Surrogate-model predictions

According to ML-predicted r²SCAN+rVV10, Fm-3m PtIn2(111) on Pm-3m AuZn(110) has a work of separation of 1.7 J/m².